At the ML-r2SCAN with HSE06 band edges level, Pr on the Cd site (Pr(Cd)) in CaCd₂F₆ (P4₂/mnm, no. 136) (at the chemical potential limit most favorable to the defect) (remark: further charges may be stable) shows a defect formation enthalpy with the Fermi energy at midgap of -0.81 eV.
At the ML-r2SCAN+rVV10 with HSE06 band edges level, N on the Se site (N(Se)) in AgInTeSe (P1̄, no. 2) (at the chemical potential limit most favorable to the defect) (remark: further charges may be stable) shows a defect formation enthalpy with the Fermi energy at midgap of 3.21 eV.
According to ML-r2SCAN+rVV10 with HSE06 band edges, Mg on Sb's site in YSbSe3 (P21/m) (in the growth that favours it most) (remark: further charges may be stable) has a defect formation enthalpy with the Fermi energy at midgap of 0.11 eV.
According to an ML model of the study of a defect (r2SCAN, against HSE06's band edges), Ga on the O site (Ga(O)) in YLa₃O₆ (P2₁/m, no. 11) (remark: further charges may be stable) has an energy of formation of the defect with the Fermi energy at the gap centre, in the growth limit that favours it of 1.39 eV.
At the ML-r2SCAN with HSE06 band edges level, a vanadium monovacancy (v(V)) in DyV₃O₉ (P2₁/m, no. 11) (at the chemical potential limit most favorable to the defect) (remark: further charges may be stable) shows a defect formation enthalpy with the Fermi energy at midgap of 5.54 eV.
According to an ML model of the study of a defect (r2SCAN, against HSE06's band edges), Zr on the Sm site (Zr(Sm)) in Sm₃O₄F (R3̄m, no. 166) (remark: further charges may be stable) has an energy of formation of the defect with the Fermi energy at the gap centre, in the growth limit that favours it of -0.79 eV.
At the ML-r2SCAN with HSE06 band edges level, Si on the Al site (Si(Al)) in ordered Ga₀.₅Al₀.₅N (P3m1, no. 156) (at the chemical potential limit most favorable to the defect) (remark: further charges may be stable) shows a defect formation enthalpy with the Fermi energy at midgap of -0.22 eV.
According to ML-r2SCAN with HSE06 band edges, Ca on La's site in LaV3O9 (P21/m) (in the growth that favours it most) (remark: further charges may be stable) has a defect formation enthalpy with the Fermi energy at midgap of 1.11 eV.
At the ML model of the study of a defect (r2SCAN, against HSE06's band edges) level, Ge on the Se site (Ge(Se)) in La₂MgO₂Se₂ (P4̄m2, no. 115) (remark: further charges may be stable) shows an energy of formation of the defect with the Fermi energy at the gap centre, in the growth limit that favours it of 1.85 eV.
According to ML-r2SCAN+rVV10 with HSE06 band edges, a substitutional F impurity (F(Se)) in Se (P3₁21, no. 152) (at the chemical potential limit most favorable to the defect) (remark: further charges may be stable) has a defect formation enthalpy with the Fermi energy at midgap of 1.11 eV.
According to ML-r2SCAN with HSE06 band edges, K on U's site in K3Ca2US6 (C2/m) (in the growth that favours it most) (remark: further charges may be stable) has a defect formation enthalpy with the Fermi energy at midgap of 2.50 eV.
At the ML-r2SCAN with HSE06 band edges level, a H interstitial defect (Hᵢ) in CsCuAlF₆ (Pnma, no. 62) (at the chemical potential limit most favorable to the defect) (remark: further charges may be stable) shows a defect formation enthalpy with the Fermi energy at midgap of 0.89 eV.
According to an ML model of the study of a defect (r2SCAN, against HSE06's band edges), V on Ta's site in LiTa3O8 (P21/c) (remark: further charges may be stable) has an energy of formation of the defect with the Fermi energy at the gap centre, in the growth limit that favours it of 0.73 eV.
At the ML-r2SCAN with HSE06 band edges level, Cu on the Sc site (Cu(Sc)) in Sc₂O₃ (Pna2₁, no. 33) (at the chemical potential limit most favorable to the defect) (remark: further charges may be stable) shows a defect formation enthalpy with the Fermi energy at midgap of 0.33 eV.
At the ML-r2SCAN with HSE06 band edges level, Pr on the Tb site (Pr(Tb)) in TbBi₂O₄Br (P4/mmm, no. 123) (at the chemical potential limit most favorable to the defect) (remark: further charges may be stable) shows a defect formation enthalpy with the Fermi energy at midgap of -0.03 eV.
At the ML model of the study of a defect (r2SCAN, against HSE06's band edges) level, a H interstitial defect (Hᵢ) in Al₃SiCN₃ (Cmc2₁, no. 36) (remark: further charges may be stable) shows an energy of formation of the defect with the Fermi energy at the gap centre, in the growth limit that favours it of 2.02 eV.
According to ML-r2SCAN with HSE06 band edges, an Y monovacancy (V(Y)) in Cs₆YSb₃ (P2₁/m, no. 11) (at the chemical potential limit most favorable to the defect) (remark: further charges may be stable) has a defect formation enthalpy with the Fermi energy at midgap of 1.15 eV.
At the ML-r2SCAN+rVV10 with HSE06 band edges level, Cd vacancy in Cd2SSe (P-4m2) (in the growth that favours it most) (remark: further charges may be stable) shows a defect formation enthalpy with the Fermi energy at midgap of 2.01 eV.
At the ML-r2SCAN+rVV10 with HSE06 band edges level, a Na interstitial defect (Naᵢ) in CdTe (F4̄3m, no. 216) (at the chemical potential limit most favorable to the defect) (remark: further charges may be stable) shows a defect formation enthalpy with the Fermi energy at midgap of 0.14 eV.
At the ML model of the study of a defect (r2SCAN+rVV10, against HSE06's band edges) level, a H interstitial defect (Hᵢ) in Pb₂SbI (R3̄m, no. 166) (remark: further charges may be stable) shows an energy of formation of the defect with the Fermi energy at the gap centre, in the growth limit that favours it of 1.46 eV.
According to ML-r2SCAN with HSE06 band edges, Li on Mg's site in Mg3ZnS4 (P-43m) (in the growth that favours it most) (remark: further charges may be stable) has a defect formation enthalpy with the Fermi energy at midgap of 0.21 eV.
At the ML-r2SCAN with HSE06 band edges level, a thulium-on-tin antisite defect in Tm<sub>3</sub>CuSnS<sub>7</sub> (P-31m, no. 162) (in the growth that favours it most) (remark: further charges may be stable) shows a defect formation enthalpy with the Fermi energy at midgap of 0.81 eV.
According to an ML model of the study of a defect (r2SCAN+rVV10, against HSE06's band edges), interstitial H in AgMg2AlTe4 (I-42m) (remark: further charges may be stable) has an energy of formation of the defect with the Fermi energy at the gap centre, in the growth limit that favours it of 1.76 eV.
At the ML model of the study of a defect (r2SCAN+rVV10, against HSE06's band edges) level, a F interstitial defect (Fᵢ) in ordered Sb₂Se₁.₅S₁.₅ (Pmc2₁, no. 26) (remark: further charges may be stable) shows an energy of formation of the defect with the Fermi energy at the gap centre, in the growth limit that favours it of 0.61 eV.